Surrogate-model predictions for materials that may not exist (not simulated directly)

formula & space group & method & absorptive part of the interband relative permittivity at 3 eV \\
\hline
La2Ce6CrBi3TeS3 & Pm & ML-r²SCAN+rVV10 & 9.8 \\
Zr$_4$Rh & I4/m & ML-r²SCAN & 14.3 \\
V$_4$Cr$_5$Al & P4/mmm & ML-r²SCAN & 29.3 \\
MgCu$_2$Al & P6$_3$/mmc & ML-r²SCAN & 12.1 \\
Ru$_3$Al & Pm$\bar{3}$m & ML-r²SCAN & 16.7 \\
CaGe5 & Immm & ML-r²SCAN & 17.8 \\
AgIn$_2$Pb & P4/mmm & ML-r²SCAN & 6.67 \\
La$_6$Al$_4$Zn$_9$Ga$_6$Ag$_6$ & C2/m & ML-r²SCAN & 13.6 \\
BaPtAlIn$_2$ & P4/nmm & ML-r²SCAN & 8.9 \\
Ca2Ni3Ga & P63/mmc & ML-r²SCAN & 10.0 \\
Ta$_2$Ti$_6$Ni$_{27}$P & P4/mmm & ML-r²SCAN & 23.4 \\
La$_9$Y$_6$Cu$_5$Ge$_9$As$_6$ & Cm & ML-r²SCAN & 12.1 \\
MgPt$_4$In$_3$ & I4/mmm & ML-r²SCAN & 10.1 \\
SrInGa$_4$ & Immm & ML-r²SCAN & 14.0 \\
Ca$_3$PdIn$_{12}$ & P4/mmm & ML-r²SCAN & 6.09 \\
KW$_3$Te$_3$ & P$\bar{3}$m1 & ML-r²SCAN+rVV10 & 13.4 \\
Sr$_5$Bi$_3$ & P6$_3$/mcm & ML-r²SCAN+rVV10 & 11.5 \\
ThZn$_2$Si$_2$ & I4/mmm & ML-r²SCAN & 18.9 \\
Mg$_3$B$_4$Rh$_{12}$O$_8$ & P4$_2$/n & ML-r²SCAN & 10.2 \\
Cu$_7$Bi$_2$Sb$_6$S$_6$O$_{11}$ & P2 & ML-r²SCAN & 6.22 \\
In$_2$Au$_4$Ru$_5$ & Fmmm & ML-r²SCAN & 15.4 \\
TmHf3In2Co2Pt & Immm & ML-r²SCAN & 17.0 \\
CaSc2Al2 & Cmcm & ML-r²SCAN & 10.4 \\
Mn$_4$Pd & Immm & ML-r²SCAN & 15.1 \\
ScZnAg$_2$Pt$_4$Au$_4$ & Cmc2$_1$ & ML-r²SCAN & 13.4 \\
CaIr$_2$RuGa$_4$ & R$\bar{3}$m & ML-r²SCAN & 11.7 \\
BaYNi$_2$Au$_4$ & R$\bar{3}$m & ML-r²SCAN & 8.7 \\
BaNi2Sn2 & P21/m & ML-r²SCAN & 8.0 \\
Y$_4$Ta$_3$As & Pmm2 & ML-r²SCAN & 13.0 \\
Y$_2$PdPt$_3$Si$_4$ & P$\bar{4}$m2 & ML-r²SCAN & 9.4 \\
Ni3Au7 & C2/m & ML-r²SCAN & 10.4 \\
ordered RuGa$_{0.8}$Al$_{0.2}$ & Pmmn & ML-r²SCAN & 12.1 \\